Rough figures, taken from calculations and perturbed at random.

The approximate r²SCAN data give the binding energy (positive if they attract) (Cl_Se(+1) + v_Se(0) → Cl_Se–v_Se(+1)) for a vacancy–Cl defect pair (v<sub>Se</sub>–Cl<sub>Se</sub>) in 2H-WSe<sub>2</sub> (P6<sub>3</sub>/mmc) as about 0.27 eV.
The transition level above valence band (0/-2) for a La–La defect pair (La<sub>Hf</sub>–La<sub>Hf</sub>) in baddeleyite-type HfO<sub>2</sub> (remark: the host may rearrange around La_Hf–La_Hf(0)), according to approximate HSE06, is about 0.93 eV.
This section concerns Ni migration by the vacancy mechanism in Ti (P63/mmc, hcp, on Ti's site, paired with a vacancy of Ti), whose upper bound on the migration barrier (in all three dimensions) in approximate r²SCAN is about 0.9 eV.
The approximate HSE06 result for the transition level below conduction band (0/-3) of a vacancy–Si defect pair (v<sub>Hf</sub>–Si<sub>Hf</sub>) in monoclinic HfO<sub>2</sub> (P2<sub>1</sub>/c) (remark: the host may rearrange around Si_Hf–v_Hf(0); Si_Hf–v_Hf can rearrange into a lower defect) is 3.94 eV.
Approximate r2SCAN+rVV10 with HSE06 band edges predicts the conduction offset (film less substrate) for R3m MoS2(0001) on I4/mmm Ca4Sb2O(001) to be -1.0 eV.
The electron barrier from the first layer into the second for the InP<sub>0.875</sub>As<sub>0.125</sub>/In<sub>0.5625</sub>Ga<sub>0.4375</sub>As<sub>0.8125</sub>P<sub>0.1875</sub> interface (substrate: InP(001)), according to approximate HSE06 + spin-orbit coupling, is about -0.1 eV.
Result for a Hf–F defect pair (Hf<sub>Ge</sub>–F<sub>O</sub>) in α-quartz GeO<sub>2</sub> (P3<sub>1</sub>21) (remark: F_O–Hf_Ge(-1) has rearranged away from the named sites), approximate HSE06 level, transition level below conduction band (+1/-1): about 1.18 eV.
Within approximate HSE06, the segregation energy (from the interior of AlAs) for Te_As at the AlAs/GaAs(001) interface (1.56 x 10^14 cm^-2) comes to about 0.00 eV.
The approximate r2SCAN+rVV10 with HSE06 band edges result for the electron barrier from the lower sheet into the upper of LaOI on YOI is -0.12 eV.
As for a H–vacancy defect pair (H<sub>i</sub>–v<sub>Zr</sub>) in O4 Si1 Zr1 (I4<sub>1</sub>/amd) (remark: the host may rearrange around v_Zr–H_i(0)), the metastable transition level below conduction band (0/-1) with approximate HSE06 comes out at about 5.2 eV.
In approximate r²SCAN, the binding energy (positive if they attract) (B_Si(0) + P_Si(+1) → B_Si–P_Si(+1)) associated with B on Si's site next to P on Si's site in α-quartz SiO2 (P3221) is 0.8 eV.
For a Te–Si defect pair (Te<sub>As</sub>–Si<sub>Ga</sub>) in CuAu-type In<sub>0.5</sub>Ga<sub>0.5</sub>As (modeled as an ordered alloy), approximate HSE06 gives the binding energy (positive if they attract) (between neutral defects) as about 0.07 eV.
Approximate r2SCAN+rVV10 with HSE06 band edges predicts the electron barrier from the lower sheet into the upper for MoTeS on WTeSe to be about -0.59 eV.
Evaluating the migration barrier (in all three dimensions) for Ti interstitial migration in In1 P1 (q = +2, unpaired electrons: 2) with approximate r²SCAN gives about 1.05 eV.
The work of separation obtained with approximate r2SCAN+rVV10 for a hexagonal WC (11-20)/trigonal GaAsO<sub>4</sub> (01-12) stack (remark: this method failed a lab check: work of separation) is about 1.41 J/m².
Within the approximate HSE06 approximation, the binding energy (positive if they attract) (Si_Hf(0) + Ta_Hf(+1) → Si_Hf–Ta_Hf(+1)) for Si on Hf's site next to Ta on Hf's site in monoclinic HfO2 (P21/c) takes the value about 0.30 eV.
Note that the approximate r²SCAN activation energy of diffusion for v<sub>Au</sub>-mediated Ta<sub>Au</sub> diffusion in Au is about 1.96 eV.
The approximate PBE0 data give the transition level above valence band (+1/0) for a Sr–Hf defect pair (Sr<sub>La</sub>–Hf<sub>Al</sub>) in rhombohedral perovskite LaAlO<sub>3</sub> as about 0.8 eV.
